Estimated by a model fitted to DFT

ML-HSE06 run on m-hafnium oxide, Fe substituting for Hf next to W substituting for Hf (remark: shallow levels aren't counted) finished: acceptor level (0/-) above Ev = 3.34 eV